Estimates, from a fitted model

Columns: ML-estimated highest optical phonon frequency [cm⁻¹]; ML-estimated mean atomic volume [Å³]; ML-estimated formation enthalpy [eV/atom]
CdI3Sm (Pnma): 155 37.4 -1.3
Br2F2Li8O2Ti16: 546 14.73 -1.0
O6SiSr2W: 900 12.12 -3.0
Sr2MgWO5.76Se0.24: 848 12.76 -2.9
Cr2F10Ge2H2O: 1491 12.80 -2.3
GaSb0.93Bi0.07: 228 28.7 -0.20
CaSe0.9S0.1: 232 25.7 -2.3
Rb2LaNaF6: 439 18.29 -3.6
RbCrO3F: 995 17.28 -2.1
IPt: 212 26.6 -0.12
FeO6PtY2: 658 11.64 -2.6
Cl21Cs7Si2Tl2: 481 31.2 -1.7
As12CeNi4: 289 17.49 -0.40
K2HfGa4Ni2Cl22: 413 26.6 -1.5
K4Cd0.98Zn0.02P2: 356 36.4 -0.46
B5Bi3Ca3O15: 1222 12.36 -2.4
Co2Cu0.08Ni0.92S4: 391 14.79 -0.53
BiF4K: 401 16.07 -2.6
C0.79B0.21S: 1853 20.9 0.18
Gd5Os2In4: 192 24.5 -0.52
Hf0.92Ti0.08Ge2: 257 17.65 -0.55
BaGe2K2O6: 841 16.99 -2.3
Fe3O22Ti12: 676 10.66 -3.0
In7LiS9Se2: 380 23.6 -0.8
AgAuP4: 490 18.95 -0.10
BrCl6K: 409 28.9 -0.64
I2O6Pb: 756 16.34 -0.62
Na2PtN2: 806 14.01 -0.14
BeO7Si2Sr2: 1079 12.78 -3.4
AsNiTa: 303 14.10 -0.50
F (elemental fluorine): 1108 15.15 -0.22
Mg3O11Si4: 1010 9.69 -3.2